Rough figures, taken from calculations and perturbed at random

We ran approximate DFT-HSE06 on a Si vacancy next to interstitial F in 4H-SiC (remark: v_Si–F_i(+1) can rearrange into a lower defect; v_Si–F_i can rearrange into a lower defect; v_Si can rearrange into a lower defect) and found that its binding energy of the complex (V_Si⁰ + F_i⁺ ⇌ (V_Si-F_i)⁺, > 0 is attractive) is 3.45 eV.